Estimated by a model fitted to DFT

Crystal, Theory, Remark, Work of separation [J/m²]
F-43m BP(110) on R-3c ScBO3(10-11), ML-r2SCAN+rVV10, -, 0.42
ZrRh₃ (100) on a Pt₂Si₃ (0001) substrate, ML-r2SCAN+rVV10, -, 4.71
RuAl (100) on a Ba₂ZrS₄ (001) substrate, ML-r2SCAN+rVV10, this method failed a lab check: work of separation, 1.86
Pm-3m YMg(110) on Pnma GdGaO3(100), ML-r2SCAN+rVV10, this method failed a lab check: work of separation, 2.45
hexagonal C (0001) on a SrF₂ (111) substrate, ML-r2SCAN+rVV10, this method failed a lab check: work of separation, 0.24
RbO (001) on a Mg₂GeO₄ (110) substrate, ML-r2SCAN+rVV10, -, 0.98
Zn (0001) bonded to C40-structured NbSi₂ (112̄1), ML-r2SCAN+rVV10, "this method has passed no lab check, and failed one on pairs that react", 2.24
Nb₃Sn (100) on a GaAs (110) substrate, ML-r2SCAN+rVV10, this method failed a lab check: work of separation, 2.18
HfTe₃ (001) on a Ba₂ZnO₃ (001) substrate, ML-r2SCAN+rVV10, this method failed a lab check: work of separation, 0.48
WB (001) on a LiGa (100) substrate, ML-r2SCAN+rVV10, -, 2.49
Ni (111) on a SrAgP (0001) substrate, ML-r2SCAN+rVV10, this method failed a lab check: work of separation, 2.31
Pt₂Ge (112̄1) on a NbGa₃ (101) substrate, ML-r2SCAN+rVV10, -, 3.05
Pd₂Ge (101̄0) on a SiC (100) (F4̄3m) substrate, ML-r2SCAN+rVV10, this method failed a lab check: work of separation, 4.17
Au (001) bonded to monoclinic tungsten trioxide-structured WO₃ (010), ML-r2SCAN+rVV10, this method failed a lab check: a work of adhesion's change between two substrates, 0.42
SiO₂ (001) (I4̄2d) on a ThSiO₄ (110) substrate, ML-r2SCAN+rVV10, -, 2.35
FePt (101) on a ThRh₃ (110) substrate, ML-r2SCAN+rVV10, -, 3.61